Approximate values from a learned model (not simulated directly):

When NdAuPb (space group P63mc) is calculated with ML-r2SCAN meta-GGA, the mean interband ε2 from 800 to 2500 nm is 20.

When La3GeTe2 (space group C2/c) is calculated with ML-r2SCAN+rVV10, the mean interband ε2 from 800 to 2500 nm is 3.

We ran ML-r2SCAN meta-GGA on the Ti-Ca-Mg compound Ti2Ca2Mg (space group I4/mmm, #139) and found that its mean interband ε2 from 800 to 2500 nm is 36.

When Ba2AgAuMg (space group P21/m) is calculated with ML-r2SCAN meta-GGA, the mean interband ε2 from 800 to 2500 nm is 36.

When the Ca-Mg-Sc-Cu compound CaMg5Sc4Cu14 (space group P3m1, #156) is calculated with ML-r2SCAN meta-GGA, the mean interband ε2 from 800 to 2500 nm is 49.

When the Ta-Sn-Rh compound TaSn6Rh2 (space group C2/m, #12) is calculated with ML-r2SCAN meta-GGA, the mean interband ε2 from 800 to 2500 nm is 42.

When BeCu10Ge4O (space group P1, #1) is calculated with ML-r2SCAN meta-GGA, the mean interband ε2 from 800 to 2500 nm is 53.

When NaYB8 (sodium yttrium boride) (space group Cmmm, #65) is calculated with ML-r2SCAN meta-GGA, the mean interband ε2 from 800 to 2500 nm is 7.

When Ta3Si8BMoC (space group Cmcm, #63) is calculated with ML-r2SCAN meta-GGA, the mean interband ε2 from 800 to 2500 nm is 20.

We ran ML-r2SCAN meta-GGA on AlGa3B3Mo4AuC2 (space group P-6m2, #187) and found that its mean interband ε2 from 800 to 2500 nm is 27.

When EuPu7Ga14H2Rh16 (space group I4/mmm, #139) is calculated with ML-r2SCAN meta-GGA, the mean interband ε2 from 800 to 2500 nm is 40.

We ran ML-r2SCAN meta-GGA on SmPtSb (samarium platinum antimonide) (space group P6_3/mmc, #194) and found that its mean interband ε2 from 800 to 2500 nm is 23.